ML estimates for real and hypothetical materials

ML-r²SCAN run on B5Mo3N3O9 in #59 finished: E_f = -2.02 eV atom⁻¹
ML-r²SCAN+D3 run on amorphous germanium-arsenic-antimony-tellurium-sulfur (14 at.% Ge, 24 at.% As, 21 at.% Sb, 15 at.% Te and 26 at.% S) (remark: a learned potential made the glass) finished: estimated band gap excluding tail states = 1.27 eV
ML-r²SCAN run on a-HfSiO4 with a RuMo metal gate (remark: a learned potential made the glass; this method failed a lab check) finished: effective gate work function φ_m,eff = 4.29 eV
ML-r²SCAN run on amorphous Si31.7Y5.3Mg1.1O40.2N21.6 (remark: a learned potential made the glass) finished: dielectric constant κ (static) = 7.7
ML-r²SCAN run on Y2AgCuO4 in I4/mmm finished: hole eff. mass = 1.01 m0
ML-r²SCAN run on Ba3Ca8Mg6In2Ir2 in #11 finished: plasma frequency = 2.00 eV
ML-r²SCAN run on MgNi9Sb2(102) surface in #123 finished: surface energy γ = 1.68 J/m²
ML-r²SCAN with HSE06 band edges run on K2Tl2CdF6 in #12, Tl on the K site (remark: further charges may be stable) finished: transition level ε(+/0) measured from the VBM = 1.31 eV
ML-r²SCAN+rVV10 run on amorphous boron-carbon (24 at.% B and 76 at.% C, 2.933 g/cm3) (remark: a learned potential made the glass) finished: Young modulus = 581 GPa
ML-r²SCAN+U+rVV10 run on CaTiCl6 in R-3 finished: conduction-band effective mass = 5.9 m0
ML-r²SCAN+rVV10 run on Y2SiO5(10-1) [C2/c] with a Nb3Pt(100) [Pm-3n] overlayer (remark: this method failed a lab check) finished: ideal work of separation (W_sep) = 1.86 J/m²
an ML model of a dielectric-dependent hybrid + SOC run on LaSc0.75Lu0.25O3/BaSnO3 heterostructure, strained to LSAT (001) (remark: this method failed a lab check) finished: band offset VBM(LaSc0.75Lu0.25O3) − VBM(BaSnO3) = 1.12 eV
an ML model of a dielectric-dependent hybrid + SOC run on β-Al1.25In0.25Ga0.5O3/β-In0.25Ga1.75O3 heterostructure, strained to β-AlGaO3 (−201) (remark: this method failed a lab check) finished: band offset CBM(β-In0.25Ga1.75O3) − CBM(β-Al1.25In0.25Ga0.5O3) = -0.83 eV
ML-r²SCAN+rVV10 run on InAs(100) [F-43m] with a ZrGe(110) [Pnma] overlayer (remark: this method failed a lab check) finished: ideal work of separation (W_sep) = 1.64 J/m²
ML-r²SCAN with HSE06 band edges run on ZnO(10-10) covered by WIr3 (remark: this method failed a lab check) finished: n-type SBH = 0.06 eV
ML-r²SCAN+U run on Pb3ZrTi2O9 in Pmm2 finished: hole eff. mass = 0.61 m0
ML-r²SCAN run on AlN(0001) covered by Pt2Ga3 finished: specific interfacial energy = 1.82 J/m²
ML-HSE06 run on trisodium oxybromide antiperovskite(100) surface, from the bulk band edges finished: ionization potential (IP) = 4.71 eV
ML-r²SCAN run on AlTiTaO6 in #150 finished: estimated electronic band gap = 3.24 eV
ML-HSE06 run on ordered Zn1.5Cd1.5Si3As2N4 in #10 finished: estimated electronic band gap = 1.42 eV
ML-r²SCAN+rVV10 run on CsK2MnBr5 in #140 finished: conduction-band effective mass = 1.87 m0
an ML model of a learned potential run on amorphous Ga44O35.8N20.1 finished: specific mass = 4.44 g cm⁻³
ML-r²SCAN+rVV10 run on I41/amd ZrSiO4(110) on I-42m Zr3GeO8(101) (remark: this method failed a lab check) finished: ideal work of separation (W_sep) = 1.48 J/m²
ML-r²SCAN run on VMnSi in #44 finished: bulk resistivity at room temperature = 74 micro-ohm cm